Estimated by a model fitted to DFT

monoclinic Pt3Si (11-1) on an orthorhombic AlGaN2 (100) [wurtzite (11-20)] substrate was studied in ML-estimated r2SCAN+rVV10 (remark: this method failed a lab check: work of separation), where its work of separation equals 2.7 J/m².